Properties predicted by machine learning.

HfSnO<sub>4</sub> (Pmmm, no. 47), temperature: 300; ML-r²SCAN; r2SCAN-BTE orientationally averaged lattice thermal conductivity at 300 K in the isotopically pure limit 29.8 W/m·K
K<sub>3</sub>LuF<sub>6</sub> (C2/m, no. 12), at 300 K; ML-r²SCAN; isotopically pure lattice thermal conductivity 1.09 W/m·K